{"formula": "MgAlGeN3(11-1) surface", "sg": "No. 9", "case": "from the bulk band edges", "xc": "ML-r2SCAN", "ionization potential [eV]": 5.77}
{"formula": "Ti(SO4)(OH)2", "sg": "P21/c", "case": "(10-4) surface, from the bulk band edges", "xc": "ML-HSE06", "ionization potential [eV]": 9.15}
{"formula": "Sr4FeRh2O9 (strontium iron rhodium oxide)", "sg": "No. 150", "case": "(10-10) slab, from the bulk band edges", "xc": "ML-HSE06", "ionization potential [eV]": 3.94}
{"formula": "Sr5Fe6O14 (strontium iron oxide)", "sg": "No. 14", "case": "(101) slab, from the bulk band edges", "xc": "ML-HSE06", "ionization potential [eV]": 5.62}
{"formula": "ScTaO4 (scandium tantalum oxide)", "sg": "No. 119", "case": "(100) slab, from the bulk band edges", "xc": "ML-r2SCAN+U", "ionization potential [eV]": 7.06}
{"formula": "Ca3Bi2Se6", "sg": "R-3m", "case": "(0001) surface, from the bulk band edges", "xc": "ML-HSE06", "ionization potential [eV]": 6.11}
{"formula": "CsRbTlAlS4", "sg": "C2", "case": "(100) surface, from the bulk band edges", "xc": "ML-HSE06", "ionization potential [eV]": 6.10}
{"formula": "Mg3CdGe2Se9", "sg": "P-1", "case": "(001) surface, from the bulk band edges", "xc": "ML-r2SCAN+rVV10", "ionization potential [eV]": 5.95}
{"formula": "K3Y2NpS6 (potassium yttrium neptunium sulfide)", "sg": "No. 12", "case": "(20-1) slab, from the bulk band edges", "xc": "ML-r2SCAN+rVV10", "ionization potential [eV]": 2.83}
{"formula": "La3(TeO6)(BO3)", "sg": "No. 173", "case": "(11-21) slab, from the bulk band edges", "xc": "ML-HSE06", "ionization potential [eV]": 7.25}
{"formula": "CeGeTe3(0001) surface", "sg": "No. 162", "case": "from the bulk band edges", "xc": "ML-HSE06", "ionization potential [eV]": 5.97}
{"formula": "SbNOF8(111) surface", "sg": "No. 1", "case": "from the bulk band edges", "xc": "ML-HSE06", "ionization potential [eV]": 11.53}